Predictions of a model fitted to DFT for known or invented materials

## Co5NiMg6 (space group Cmmm, No. 65)
ML-DFT-r2SCAN results
bulk-to-shear modulus ratio: 1.49